# A fitted model's guesses for real and hypothetical materials

an ML model of a learned potential run on non-crystalline Ga₂₁Si₁₀Te₄₄Se₂₅ finished: density ρ = 4.67 g/cm3
ML-DFT-r2SCAN run on hexagonal Tm₂LaSi₃ (P6/mmm) finished: bulk modulus = 86 GPa
ML-DFT-r2SCAN run on triclinic Ac₁₂In₃H₃Os₂O₃₀ (P1) finished: static k value = 20.8
ML-r²SCAN+rVV10 run on Mg-ended KMgF₃ (001) with a Zn (0001) overlayer (remark: this method failed a lab check) finished: ideal work of separation = 0.36 J/m^2
ML-DFT-r2SCAN run on monoclinic gadolinium digermanate (C2/m) finished: electron band mass = 0.48 mₑ
ML-DFT-r2SCAN run on cubic ScRuGa₃ (Pm3̄m) finished: plasma energy ħω_p = 3.32 eV
ML-r²SCAN, quasi-harmonic to first order run on Y2Ti2Ga2Rh5 (Fmmm) finished: average linear CTE at 300 K (r2SCAN) = 9.7 10⁻⁶/K
ML-DFT-r2SCAN run on monoclinic BeAlSiP₃ (Cc), (Al_Be + Be_Al) defect complex, charge: 0 finished: energy required to interchange two atoms on nearby lattice sites = 0.27 eV
ML-DFT-r2SCAN run on orthorhombic Gd₄Zr₆ScWO₂₂ (Cmme) finished: electron band mass = 4.2 mₑ
ML-DFT-r2SCAN run on trigonal Y₃AuLi₂(101̄1) surface (P3̄m1) finished: work function φ = 2.90 eV
ML-r²SCAN+rVV10 run on monoclinic ZrP₂S (P2₁/m) finished: estimated bandgap = 0.08 eV
ML-r²SCAN+rVV10 run on rhombohedral BiCuP₂Te₆(101̄4) surface (R3̄) finished: valence band maximum below the vacuum level = 5.06 eV